A fitted model's guesses for known or invented materials.

an ML model of the study of a defect (r²SCAN, against HSE06's band edges) gives a silver interstitial in antifluorite Mg<sub>2</sub>C (remark: further charges may be stable) an E<sub>f</sub>(defect) at E<sub>F</sub> = (E<sub>V</sub> + E<sub>C</sub>)/2 for the most favorable chemical potentials of 4.40 eV. ML-r²SCAN+rVV10 predicts that BaHgSe<sub>2</sub> in P3m1, no. 156 has a shear modulus G of 10.9 GPa. ML-r2SCAN predicts that TiTa<sub>2</sub>Pt<sub>6</sub> in Immm, no. 71 has a compression modulus of 261 GPa. ML-r²SCAN+rVV10 with HSE06 band edges predicts that P-3m1 BaMg2As2(0001) on P3121 GeO2(01-11), fit 2 has an E<sub>v</sub>(film) - E<sub>v</sub>(substrate) of 3.78 eV. ML-r2SCAN gives TiGa<sub>6</sub>W<sub>5</sub> in P3m1, no. 156 a ρ(300 K) of 43.1 μΩ-cm. ML-PBEsol+U gives CuTi2O5 in P-3m1 (remark: without LO-TO splitting) an ω<sub>max</sub>(Γ) of 779 cm⁻¹. ML-r2SCAN gives an Er<sub>2</sub>CoGa<sub>8</sub>(010) slab in Cm, no. 8 a WF of 4.22 eV. ML-r²SCAN with hybrid band edges predicts that amorphous Ta0.6Si0.4O2.3 on Ge7Sn (remark: a learned potential made the glass; this method failed a lab check) has an electron injection barrier of 2.34 eV. ML-r2SCAN predicts that Sc dissolved in Co (hcp) at 450 K has a grain-boundary segregation free energy ΔG<sub>seg</sub> of -0.74 eV. ML-r²SCAN with hybrid band edges gives amorphous Al0.9Si0.1N1.03 on monolayer WS2 (remark: a learned potential made the glass; this method failed a lab check) an electron injection barrier of 1.13 eV. ML-r²SCAN with HSE06 band edges predicts that H vacancy in C8H8BrNO in P-1 (in the growth that favours it most) (remark: further charges may be stable) has a defect formation enthalpy with the Fermi energy at midgap of 1.78 eV. ML-r2SCAN gives Nb<sub>4</sub>VSi<sub>3</sub> in I4/mcm, no. 140 a direction-averaged coefficient of linear thermal expansion (CLTE) at 300 K of 6.5 ppm/K. ML-r²SCAN+rVV10 with HSE06 band edges predicts that 1L HfS<sub>2</sub>/PdTe<sub>2</sub> (remark: this method failed a lab check) has an n-type barrier height of 0.29 eV. ML-r²SCAN+rVV10 predicts that the WSe<sub>2</sub>(0001)/Cs<sub>2</sub>P<sub>3</sub>(001) interface (remark: this method failed a lab check) has a work of separation per unit area of 0.28 J m-2. ML-r2SCAN predicts that a neutral zirconium vacancy defect in ZrTi<sub>2</sub> in P6/mmm, no. 191 (Zr-rich) has a defect formation enthalpy ΔH<sub>f</sub> of 2.92 eV. ML-r²SCAN+rVV10 with HSE06 band edges gives a cesium antisite on the zinc site in CsAgZnS<sub>2</sub> in Cmme, no. 67 (in the growth limit that most favours this defect) (remark: further charges may be stable) a defect formation enthalpy with the Fermi energy at midgap of 2.07 eV.